{"formula": "Sc₆RuIn₅", "sg": "P2/m, monoclinic", "xc": "ML-r²SCAN", "magnetization M [Bohr magnetons per atom]": 0.001}